| Formula | Space group | System | Functional | Remark | Result |
|---|---|---|---|---|---|
| Ba2Sr4Mg3Sb2N4 | P-1 | O on N's site | ML-r2SCAN with HSE06 band edges | further charges may be stable | ε(0/−) − Ev 1.58 eV |
| Mn3La4V6O24(01-1) slab | P-1 | from the bulk band edges | ML-r2SCAN+U | - | ionization energy 6.03 eV |
| Co2Si-type Ni2Ge(100) slab | - | - | ML-RPBE | - | ΔE_OOH* (RPBE) 3.62 eV |
| amorphous Ge19Sb24Te57 | - | - | ML-DFT (r2SCAN) | a learned potential made the glass | low-frequency dielectric constant 39.2 |
| Ag2Hg2CdS4 | R3 | (02-21) surface | ML-r2SCAN+rVV10 | - | γ_surf 0.43 J m-2 |
| AcBr3 | P63/m | Mg on Ac's site | ML-r2SCAN+rVV10 with HSE06 band edges | further charges may be stable | ε(0/−) − Ev 1.36 eV |
| C2/c NdNbO4(22-1) on I-42d CuGaSe2(110) | - | - | ML-r2SCAN+rVV10 with HSE06 band edges | 4f levels left out | barrier height for holes going from the film to the substrate -3.07 eV |
| a-Zn0.9Zr0.1O1.1 gate dielectric on SiGe | - | - | ML-r2SCAN with hybrid band edges | a learned potential made the glass; this method failed a lab check | barrier height for electrons going from the semiconductor to the insulator -0.29 eV |
| Zr2Si/AlGaN2(0001) Schottky contact | - | - | ML-DFT (r2SCAN) | - | interface energy E_int -0.41 J m-2 |
| Mg10Ga12Sn4Ir2Au | Amm2 | - | ML-DFT (r2SCAN) | - | formation energy -0.25 eV per atom |
| NbRhFe(103) slab | I4mm | - | an ML model of the study of adsorption in HSE06 (starting from r2SCAN's structures) | - | nitrogen adsorption energy calculated with the HSE06 hybrid functional -1.96 eV |
| La3YS6 | R-3 | - | ML-DFT (r2SCAN) | - | ε∞ (r2SCAN) 5.22 |
| amorphous In0.8Sb0.2 | - | - | ML-r2SCAN+rVV10 | a learned potential made the glass | elastic modulus 38.2 GPa |
| Ca3PtIn2 | Cmmm | - | ML-DFT (r2SCAN) | - | formation energy -0.68 eV per atom |
| CsDySe2 | R-3m | - | ML-r2SCAN+rVV10 | - | me* 0.46 m0 |
| MgVS2 | Fd-3m | - | ML-hybrid DFT (HSE06) | - | predicted bandgap 2.80 eV |